{"compound": "Nb4NiSi", "space_group": "P4/mcc, no. 124", "method": "ML-r2SCAN meta-GGA", "incompressibility K [GPa]": 203}
{"compound": "Bi2Pd4AgN3", "space_group": "P-4m2", "method": "ML-r2SCAN meta-GGA", "incompressibility K [GPa]": 116}
{"compound": "Y5Ca2Sb", "space_group": "Fm-3m, no. 225", "method": "ML-r2SCAN meta-GGA", "incompressibility K [GPa]": 38}
{"compound": "Sc3Sb2Te", "space_group": "P-3m1", "method": "ML-r2SCAN+rVV10", "incompressibility K [GPa]": 71}
{"compound": "Y6Ni8Ge3Ru2Pt33", "space_group": "P4/mmm, no. 123", "method": "ML-r2SCAN meta-GGA", "incompressibility K [GPa]": 207}
{"compound": "Ca2MgTi2Ni3SbP4", "space_group": "P-4m2, no. 115", "method": "ML-r2SCAN meta-GGA", "incompressibility K [GPa]": 96}
{"compound": "Ca2MgPt7P3", "space_group": "I-4m2, no. 119", "method": "ML-r2SCAN meta-GGA", "incompressibility K [GPa]": 159}
{"compound": "Cs2NbCl6", "space_group": "I4/mmm, no. 139", "method": "ML-r2SCAN+rVV10", "incompressibility K [GPa]": 16}
{"compound": "Eu3Al2P4", "space_group": "Pnnm, no. 58", "method": "ML-r2SCAN+rVV10", "incompressibility K [GPa]": 58}
{"compound": "Ti5Ga3Sc", "space_group": "P63/mcm, no. 193", "method": "ML-r2SCAN meta-GGA", "incompressibility K [GPa]": 112}
{"compound": "La2InTe", "space_group": "Cmcm, no. 63", "method": "ML-r2SCAN meta-GGA", "incompressibility K [GPa]": 53}
{"compound": "In5SnTe5", "space_group": "C2/m", "method": "ML-r2SCAN+rVV10", "incompressibility K [GPa]": 43}
{"compound": "Tl3UPu3S8", "space_group": "P2/m, no. 10", "method": "ML-r2SCAN+rVV10", "incompressibility K [GPa]": 37}
{"compound": "CaIrZn2", "space_group": "Cmcm, no. 63", "method": "ML-r2SCAN meta-GGA", "incompressibility K [GPa]": 62}
{"compound": "ZnBaIn4O8", "space_group": "P4, no. 75", "method": "ML-r2SCAN+U", "incompressibility K [GPa]": 139}
{"compound": "La2InGe2", "space_group": "P4/mmm", "method": "ML-r2SCAN meta-GGA", "incompressibility K [GPa]": 61}